{"formula": "F-43m ZnS(110) on P21 HfZrO4(001) [ferroelectric hafnia (100)]", "xc": "ML-r²SCAN+rVV10 with HSE06 band edges", "band offset VBM(ZnS) − VBM(HfZrO4) [eV]": 2.10}
{"formula": "I4/mmm Sr4P2O(001) on P21/c ZrO2(11-1)", "xc": "ML-r²SCAN+rVV10 with HSE06 band edges", "band offset VBM(Sr4P2O) − VBM(ZrO2) [eV]": 3.25}
{"formula": "α-Ge3N4(10-10)/cubic Ge(110) junction, fit 2", "xc": "ML-r²SCAN+rVV10 with HSE06 band edges", "band offset VBM(Ge3N4) − VBM(Ge) [eV]": -1.86}
{"formula": "tetragonal Cu2ZnGeSe4(001)/tetragonal Zr3GeO8(001) junction", "xc": "ML-r²SCAN+rVV10 with HSE06 band edges", "band offset VBM(Cu2ZnGeSe4) − VBM(Zr3GeO8) [eV]": 3.96}
{"formula": "cubic KZnF3(110)/rock-salt KI(100) junction", "xc": "ML-r²SCAN+rVV10 with HSE06 band edges", "band offset VBM(KZnF3) − VBM(KI) [eV]": -2.66}
{"formula": "Fdd2 TiP2S6(110) on Fd-3m Si(100)", "xc": "ML-r²SCAN+rVV10 with HSE06 band edges", "band offset VBM(TiP2S6) − VBM(Si) [eV]": -1.24}
{"formula": "wolframite InNbO4(010)/rhombohedral InSe(0001) junction", "xc": "ML-r²SCAN+rVV10 with HSE06 band edges", "band offset VBM(InNbO4) − VBM(InSe) [eV]": -1.98}
{"formula": "cubic KCl(100)/triclinic Nb2Se9(010) junction", "xc": "ML-r²SCAN+rVV10 with HSE06 band edges", "band offset VBM(KCl) − VBM(Nb2Se9) [eV]": -2.06}